# Predictions of a model fitted to DFT for materials that may not exist

When a film of TlBiS2(0001) [R-3m] on Rb2PtCl6(111) [Fm-3m] is calculated with ML-r²SCAN+rVV10 with HSE06 band edges, the valence band offset ΔE_v (positive if lower in Rb2PtCl6) is 2.63 eV. When P63/mmc K3As(0001) on Pm-3m LaAlO3(110) is calculated with ML-r²SCAN+rVV10 with HSE06 band edges, the valence band offset ΔE_v (positive if lower in LaAlO3) is 4.20 eV. When F-43m CdS(110) on R3m MoS2(0001) is calculated with ML-r²SCAN+rVV10 with HSE06 band edges, the valence band offset ΔE_v (positive if lower in MoS2) is -0.81 eV. When a film of RbHoO2(0001) [R-3m] on CaF2(111) [Fm-3m], fit 2 is calculated with ML-r²SCAN+rVV10 with HSE06 band edges (remark: 4f levels left out), the valence band offset ΔE_v (positive if lower in CaF2) is 6.99 eV. We ran ML-r²SCAN+rVV10 with HSE06 band edges on a film of CaSnO3(001) [Pnma] on SiC2N4(100) [Pn-3m] and found that its valence band offset ΔE_v (positive if lower in SiC2N4) is -0.93 eV. We ran ML-r²SCAN+rVV10 with HSE06 band edges on a film of CaMg2Sb2(0001) [P-3m1] on ZrO2(101) [P4_2/nmc] and found that its valence band offset ΔE_v (positive if lower in ZrO2) is 4.45 eV. We ran ML-r²SCAN+rVV10 with HSE06 band edges on P42/mnm MgF2(110) on Pbam PbZrO3(001) and found that its valence band offset ΔE_v (positive if lower in PbZrO3) is -3.83 eV. We ran ML-r²SCAN+rVV10 with HSE06 band edges on a film of InSe(0001) [P-6m2] on Ca2Sn(100) [Pnma] and found that its valence band offset ΔE_v (positive if lower in Ca2Sn) is -1.42 eV. We ran ML-r²SCAN+rVV10 with HSE06 band edges on P42/mnm GeO2(100) on P63mc AlN(10-10) and found that its valence band offset ΔE_v (positive if lower in AlN) is -1.32 eV. When a film of GaSb(110) [F-43m] on GeO2(100) [P4_2/mnm], fit 3 is calculated with ML-r²SCAN+rVV10 with HSE06 band edges, the valence band offset ΔE_v (positive if lower in GeO2) is 3.68 eV. When P3121 BaZnO2(10-10) on P42/mnm SnO2(100) is calculated with ML-r²SCAN+rVV10 with HSE06 band edges, the valence band offset ΔE_v (positive if lower in SnO2) is 1.43 eV. When a film of LaP(100) [Fm-3m] on CdZnTe2(100) [P-4m2] [zincblende (110)] is calculated with ML-r²SCAN+rVV10 with HSE06 band edges, the valence band offset ΔE_v (positive if lower in CdZnTe2) is 0.29 eV. When P63/mmc K3Sb(0001) on P63mc CdS(10-10) is calculated with ML-r²SCAN+rVV10 with HSE06 band edges, the valence band offset ΔE_v (positive if lower in CdS) is 1.87 eV. We ran ML-r²SCAN+rVV10 with HSE06 band edges on P-3m1 ZrS2(0001) on Pm-3m SrMnO3(100) and found that its valence band offset ΔE_v (positive if lower in SrMnO3) is 0.15 eV. We ran ML-r²SCAN+rVV10 with HSE06 band edges on a film of YOF(0001) [R-3m] on HfSe3(001) [P2_1/m] and found that its valence band offset ΔE_v (positive if lower in HfSe3) is -1.57 eV. When a film of InGaP2(100) [P-4m2] [zincblende (110)] on Ga2AsP(100) [P-4m2] [zincblende (110)] is calculated with ML-r²SCAN+rVV10 with HSE06 band edges, the valence band offset ΔE_v (positive if lower in Ga2AsP) is -0.19 eV. We ran ML-r²SCAN+rVV10 with HSE06 band edges on a film of NdRhO3(011) [Pnma] on Si(111) [Fd-3m] (remark: 4f levels left out) and found that its valence band offset ΔE_v (positive if lower in Si) is -0.82 eV. We ran ML-r²SCAN+rVV10 with HSE06 band edges on a film of AlInN2(100) [Pmc2_1] [wurtzite (11-20)] on AlF3(01-12) [R-3c] and found that its valence band offset ΔE_v (positive if lower in AlF3) is 4.62 eV. When a film of NdOCl(001) [P4/nmm] on Rb2Se(111) [Fm-3m] is calculated with ML-r²SCAN+rVV10 with HSE06 band edges (remark: 4f levels left out), the valence band offset ΔE_v (positive if lower in Rb2Se) is -4.29 eV. We ran ML-r²SCAN+rVV10 with HSE06 band edges on a film of GdInO3(11-20) [P6_3cm] on SrSnO3(010) [Pnma] (remark: 4f levels left out) and found that its valence band offset ΔE_v (positive if lower in SrSnO3) is 0.18 eV. We ran ML-r²SCAN+rVV10 with HSE06 band edges on a film of Ta2O5(100) [C2/c] on K3As(10-11) [P6_3/mmc] and found that its valence band offset ΔE_v (positive if lower in K3As) is -4.09 eV. We ran ML-r²SCAN+rVV10 with HSE06 band edges on Fm-3m KF(100) on Pa-3 MgTe2(100) and found that its valence band offset ΔE_v (positive if lower in MgTe2) is -2.66 eV. We ran ML-r²SCAN+rVV10 with HSE06 band edges on a film of MoSe2(0001) [P6_3/mmc] on PbS(100) [Fm-3m] and found that its valence band offset ΔE_v (positive if lower in PbS) is -0.79 eV. When a film of PdS2(001) [Pbca] on Ca2SnO4(010) [Pbam], fit 2 is calculated with ML-r²SCAN+rVV10 with HSE06 band edges, the valence band offset ΔE_v (positive if lower in Ca2SnO4) is 2.07 eV. We ran ML-r²SCAN+rVV10 with HSE06 band edges on a film of BaAl2O4(0001) [P6_322] on RbHoS2(11-20) [R-3m] (remark: 4f levels left out) and found that its valence band offset ΔE_v (positive if lower in RbHoS2) is -2.03 eV. When Pn-3m Ag2O(110) on I-42d CdGeAs2(110) is calculated with ML-r²SCAN+rVV10 with HSE06 band edges, the valence band offset ΔE_v (positive if lower in CdGeAs2) is -0.61 eV. When a film of Sc2Si2O7(110) [C2/m] on YNbO4(010) [C2/c] is calculated with ML-r²SCAN+rVV10 with HSE06 band edges, the valence band offset ΔE_v (positive if lower in YNbO4) is 0.05 eV. When a film of Ca3WO6(001) [P2_1/c] on Ag2SO4(011) [Fddd] is calculated with ML-r²SCAN+rVV10 with HSE06 band edges, the valence band offset ΔE_v (positive if lower in Ag2SO4) is -0.54 eV. When a film of La2O3(01-11) [P-3m1] on NaHoS2(0001) [R-3m] is calculated with ML-r²SCAN+rVV10 with HSE06 band edges (remark: 4f levels left out), the valence band offset ΔE_v (positive if lower in NaHoS2) is -1.24 eV. We ran ML-r²SCAN+rVV10 with HSE06 band edges on a film of LaYO3(100) [Pnma] on GaSb(110) [F-43m] and found that its valence band offset ΔE_v (positive if lower in GaSb) is -3.28 eV. We ran ML-r²SCAN+rVV10 with HSE06 band edges on F-43m SiGe(110) on P63/mmc MoSe2(0001) and found that its valence band offset ΔE_v (positive if lower in MoSe2) is 0.37 eV. We ran ML-r²SCAN+rVV10 with HSE06 band edges on a film of YBO3(100) [Cmcm] on As2Te3(001) [C2/m] and found that its valence band offset ΔE_v (positive if lower in As2Te3) is -2.87 eV.